The following values are all machine-learning estimates of the named functional's results, rather than calculations or measurements. Some random noise has been added.

The ML-estimated HSE association energy for neutral pair from neutral constituents (> 0 is attractive) for Ga on Ge's site next to interstitial Nb in zinc-blende SiGe (F-43m, an ordered alloy) is 1.6 eV.
For a system consisting of W on Ge's site next to interstitial Mn in zinc-blende SiGe (F-43m, an ordered alloy), the ML-estimated HSE binding energy E_b (energy released on pairing) for neutral defects is 1.87 eV.
The ML-estimated HSE number for the Eb (neutral pair from neutral constituents, positive means attraction) of Ru on Ge's site next to interstitial Au in zinc-blende SiGe (F-43m, an ordered alloy) is 1.78 eV.
With ML-estimated HSE, the binding energy (> 0 is attractive) for neutral pair from neutral constituents for Cr on Si's site next to Ta on Si's site in diamond cubic Si (Fd-3m) is 2.6 eV.
Checked the ML-estimated HSE pair binding energy (positive if bound) for neutral defects for a pair made of interstitial Cr and interstitial Sc (Crᵢ–Scᵢ) in zincblende SiGe (F4̄3m, #216, compositionally ordered alloy) and got about 0.9 eV.
For a single N3TeV defect in Ge (remark: all defects neutral), the total cluster binding energy at the ML-estimated HSE level of theory is 8.2 eV.
Evaluating the complex binding energy (neutral defects, > 0 is attractive) for Coᵢ–Nᵢ in Ge with ML-estimated HSE gives 1.64 eV.
[ML-estimated HSE] The sequential binding energy (energy with which the preformed neutral cluster holds one further neutral interstitial) for the complex formed when the Ti_i defect joins the BV complex in Ge is about 4.20 eV.
The short answer is that the ML-estimated HSE association energy (neutral pair from neutral constituents, energy released on pairing) for interstitial vanadium next to interstitial W in diamond-cubic Ge (Fd-3m) is 1.5 eV.
Within the ML-estimated HSE approximation, the stepwise interstitial binding energy for a single Zn interstitial trapped by the PV cluster in elemental silicon (remark: all defects neutral) takes the value 5.1 eV.
The entry for the nitrogen–sulfur complex (N_Ge–S_Si) in zincblende Si0.5Ge0.5 (ordered alloy) records the ML-estimated HSE pairing energy for neutral defects (> 0 is attractive) as 2.5 eV.
According to ML-estimated HSE, the pair binding energy for neutral defects (energy released on pairing) for substitutional Cr neighboring substitutional Ga in germanium equals -0.1 eV.
For reference, the ML-estimated HSE interstitial-to-cluster binding energy for Si containing an extra Pd atom between lattice sites attached to the dopant-decorated vacancy C3V (remark: all defects neutral) is 3.1 eV.
